About these data: all values are estimated by a machine-learned model of the named method and are neither calculated nor measured. Some random noise has been added.

Q: What is the ML-predicted HSE06 pair binding energy (neutral charge states, negative if unbound) for the Ta-on-Ge substitution directly beside Ni substituting for Ge in SiGe (F-43m)? A: about 1.4 eV.
Our ML-predicted HSE06 estimate of the binding energy (drop in energy from two distant neutral defects to one neutral pair) for the nearest-neighbour pair of C substituting for Si and one Sb atom in place of a host Si atom in Si (Fd-3m) is about 0.6 eV.
We consider a defect pair in Ge (Fd-3m) with Co occupying one Ge site next to a substitutional Cu atom, for which the ML-predicted HSE06 pair binding energy (neutral charge states, negative if unbound) is 0.0 eV.
We consider germanium containing the H interstitial and interstitial N as nearest neighbours (remark: all defects neutral), for which the ML-predicted HSE06 binding energy is 2.9 eV.
Note on vanadium occupying one Ge site and an extra Co atom between lattice sites in adjacent positions in the germanium lattice (remark: all defects neutral): pair binding energy with ML-predicted HSE06 is 0.95 eV.
ML-predicted HSE06 | Cd on a host lattice site and a single Cu interstitial in adjacent positions in the Si (Fd-3m) lattice (remark: all defects neutral) | binding energy | about 1.58 eV
For the pair binding strength (energy by which the neutral pair lies below its separate neutral constituents) of a substitutional Ta atom with In on a host lattice site as its nearest neighbour in Si, ML-predicted HSE06 yields 2.0 eV.
The entry for a pair of adjacent defects in SiGe comprising a single La atom replacing Si and one Al atom in place of a host Ge atom records the ML-predicted HSE06 pair binding energy (neutral charge states, negative if unbound) as about 1.56 eV.
Within the ML-predicted HSE06 approximation, the binding energy (cost of moving the two defects far apart, all species neutral) for a single N interstitial immediately neighbouring F on the Ge sublattice in SiGe takes the value 3.5 eV.
